Learned estimates of DFT results for materials that may not exist (not simulated directly):

We ran an ML model of the study of adsorption in HSE06+D4 (starting from r²SCAN's structures) on the (0001) surface of Pd2Sb3Te (space group P-3m1) and found that its ΔE_ads of H (HSE06-D4) is 0.3 eV. We ran ML-r2SCAN on Ti–Si–Al–Sc–O glass (16 at.% Ti, 13.9 at.% Si, 2.4 at.% Al, 1.7 at.% Sc and 66 at.% O) (remark: a learned potential made the glass) and found that its predicted E_gap (incl. tail states) is 3.1 eV.